Machine-learning estimates, not calculations

ML-predicted r2SCAN+rVV10 predicts that HfSiS(001) on top of Bi₂Te₂S(0001) (remark: this method failed a lab check: work of separation) has a work of separation of 0.34 J/m².
ML-predicted r2SCAN+rVV10 predicts that YAg(111) on top of Ni₃C(112̄3) has a work of separation of 3.18 J/m².
ML-predicted r2SCAN+rVV10 gives Ir(100) on top of InTe(111) a work of separation of 2.79 J/m².
ML-predicted r2SCAN+rVV10 gives fcc Co(100) on top of VH₂(111) a work of separation of 3.94 J/m².
ML-predicted r2SCAN+rVV10 gives YZn(110) on top of SiC(110) (F4̄3m) (remark: this method failed a lab check: work of separation) a work of separation of 3.06 J/m².
ML-predicted r2SCAN+rVV10 predicts that NbAs(001) on top of ZrB₂(101̄1) has a work of separation of 4.08 J/m².
ML-predicted r2SCAN+rVV10 gives Cu₂SnS₃(010) on top of ZnAs(010) a work of separation of 0.97 J/m².
ML-predicted r2SCAN+rVV10 gives P-62m SrP(10-10) on P-4m2 AlInAs2(112) [zincblende (110)] a work of separation of 1.13 J/m².
ML-predicted r2SCAN+rVV10 gives Pd₂Ge(101̄0) on top of Zr₃AlN(021) a work of separation of 3.84 J/m².
ML-predicted r2SCAN+rVV10 gives Pnma TiSi(110) on I-42d SiO2(100) (remark: this method failed a lab check: work of separation) a work of separation of 2.53 J/m².
ML-predicted r2SCAN+rVV10 gives TiW(100) [bcc (100)] on top of GaSb(110) (remark: this method failed a lab check: work of separation) a work of separation of 2.71 J/m².
ML-predicted r2SCAN+rVV10 predicts that Ag(110) on top of AgBr(110) (remark: this method failed a lab check: work of separation) has a work of separation of 1.41 J/m².
ML-predicted r2SCAN+rVV10 predicts that P63/mcm Hf5Si3(10-10) on Fm-3m Rb2Se(110) (remark: this method failed a lab check: work of separation) has a work of separation of 1.06 J/m².
ML-predicted r2SCAN+rVV10 gives TiO₂(100) (P4₂/mnm) on top of PrOI(001) a work of separation of 0.22 J/m².
ML-predicted r2SCAN+rVV10 predicts that Ba₂ZnSb₂(010) on top of FeAs₂(010) has a work of separation of 0.62 J/m².
ML-predicted r2SCAN+rVV10 predicts that PrMg₂(100) on top of Ba₃TiS₅(001) (remark: this method failed a lab check: work of separation) has a work of separation of 1.05 J/m².
ML-predicted r2SCAN+rVV10 gives Cu(001) on NiGe(111) (MnP structure) (remark: this method has passed no lab check, and failed one on pairs that react) a work of separation of 2.71 J/m².
ML-predicted r2SCAN+rVV10 gives Ru(0001) on top of LaBi(100) a work of separation of 2.35 J/m².
ML-predicted r2SCAN+rVV10 predicts that ZrB₂(0001) on top of Ti₃SiC₂(0001) has a work of separation of 8.65 J/m².
ML-predicted r2SCAN+rVV10 predicts that VRh₃(100) on top of PdCu₃(110) has a work of separation of 4.34 J/m².
ML-predicted r2SCAN+rVV10 predicts that Pm-3m HfRu(100) on F-43m AlSb(110) (remark: this method failed a lab check: work of separation) has a work of separation of 3.4 J/m².
ML-predicted r2SCAN+rVV10 predicts that HgIn(011̄2) on top of Sr₂NI(101̄4) (remark: this method failed a lab check: work of separation) has a work of separation of 0.83 J/m².
ML-predicted r2SCAN+rVV10 gives Ca(100) on top of VP(101̄0) a work of separation of 1.98 J/m².
ML-predicted r2SCAN+rVV10 predicts that I4/mcm AgAuF4(110) on I-42d CdSiAs2(110) has a work of separation of 0.99 J/m².
ML-predicted r2SCAN+rVV10 predicts that δ-NbN(100) on top of tetragonal GeO₂(100) (remark: this method failed a lab check: work of separation) has a work of separation of 1.93 J/m².
ML-predicted r2SCAN+rVV10 gives Zr(0001) on SnO2-ended BaSnO3(001) (cubic perovskite structure) (remark: this method failed a lab check: a work of adhesion's change between two substrates) a work of separation of 3.78 J/m².
ML-predicted r2SCAN+rVV10 gives Pt₂Ge₃(100) on top of Mg(0001) a work of separation of 2.3 J/m².
ML-predicted r2SCAN+rVV10 gives AlF₃(101̄4) on top of hexagonal BN(0001) a work of separation of 0.23 J/m².
ML-predicted r2SCAN+rVV10 predicts that FeRh(110) on top of tetragonal BaTiO₃(210) (remark: this method failed a lab check: work of separation) has a work of separation of 1.78 J/m².
ML-predicted r2SCAN+rVV10 predicts that HfSi(210) on top of Ni(100) has a work of separation of 4.01 J/m².
ML-predicted r2SCAN+rVV10 gives RbLaSe₂(0001) on top of GeSe(100) a work of separation of 0.24 J/m².
ML-predicted r2SCAN+rVV10 predicts that Mo₅Si₃(110) on top of Zr₅Ge₃(101̄0) has a work of separation of 3.78 J/m².